Estimates only: a machine-learned model predicted what each named method would give, and no value below is a calculation or measurement. Some random noise has been added.

Density functional theory with estimated r2SCAN+rVV10 puts the impurity-modified work of separation for the Cr(110)/KCl(110) junction incorporating 4.5 atoms/nm² of H (remark: this method failed a lab check: a work of adhesion's change between two substrates) at about 0.6 J m-2.
Result for the complex formed by Ti in an interstitial position and Li on the In site in bixbyite In₂O₃ (Ia3̄, cubic), estimated HSE06 level, binding energy E_b (positive if bound) for neutral pair from neutral constituents: 7.8 eV.
Modelling TiAl(101) bonded to CaF2(111) with 0.29 ML of N in between (remark: not checked against measurements) with estimated r2SCAN, one finds that the work of adhesion (energy per area to part the interface into relaxed surfaces, leaving the impurity where the energy is lower) is 0.71 J m-2.
Modelling interstitial Ag where GdSi2 (ThSi2 type) meets Si(110) (remark: an idealized interface) with estimated r2SCAN, one finds that the dopant segregation energy is -2.6 eV.
Property: binding energy of the complex for neutral pair from neutral constituents (isolated defects minus complex); system: a nearest-neighbor Ru_i–O_As pair in CuAu-type InGaAs2 (atomically ordered alloy); estimated HSE06 value: 1.1 eV.
In estimated HSE06, the binding energy Eb (positive means attraction) for neutral pair from neutral constituents associated with the Hᵢ–Taᵢ center in h-BN (P6₃/mmc, no. 194) is 3.2 eV.
In this work, the binding energy (positive if they attract) (between neutral defects) for Pt_i–Sc_i in cubic ZnSe at the estimated HSE06 level is 1.8 eV.
For the interface segregation energy (referenced to the dopant inside the semiconductor, negative if the best interface site attracts it) for one Al atom in an interstitial position placed at the ZrAs-on-Si(111) interface (remark: an idealized interface), the estimated r2SCAN value is -0.2 eV.
According to estimated HSE06, the E$_{bind}$ for neutral defects (positive if bound) for Hf on Zn's site next to interstitial Ti in zinc-blende ZnS (F-43m) equals 1.0 eV.
Result for Ni2Si (Co2Si type) on Ge(110) with one Sc atom in an interstitial position at the interface (remark: an idealized interface), estimated r2SCAN level, best-site segregation energy: about -2.35 eV.
Note on Bi on O's site next to interstitial O in Cu2O (Pn-3m): E_b (neutral defects, isolated defects minus complex) with estimated HSE06 is 0.8 eV.
Turning to In substituting for Ge in the interfacial region of Lu3Si5 (AlB2 type with ordered vacancies)/Ge(110) (remark: an idealized interface), the estimated r2SCAN segregation energy per atom (most stable interface position minus a position inside the semiconductor) amounts to about -1.01 eV.
Estimated r2SCAN+rVV10 | the In(101)-on-MoN(0001) interface carrying 6.2 atoms of Zr per square nanometre (remark: this method has passed no lab check, and failed one on pairs that react) | relaxed adhesion energy (work per area to split the interface, minimized over which surface keeps the impurity) | 2.6 J m-2
